At the ML-r2SCAN+rVV10 level, Sb(0001) on B-ended HfB2(0001) (aluminium diboride structure) (remark: this method failed a lab check) shows an interfacial work of separation of 1.44 J/m^2.
At the ML-r2SCAN+rVV10 with HSE06 band edges level, I41/amd Sn(110) on P-4m2 Ga2AsP(100) [zincblende (110)] (remark: this method failed a lab check) shows an electron Schottky barrier of 1.19 eV.
According to ML-r2SCAN meta-GGA, Pd and Os on each other's sites in Pm2Pd3OsSi4 (space group P-4m2) (charge: 0) has a total energy change on exchanging the positions of two nearby atoms of -0.11 eV.
According to ML-r2SCAN meta-GGA, the (10-14) surface of Ga5Ge2Bi (space group R-3m) has a specific surface energy of 0.47 J/m^2.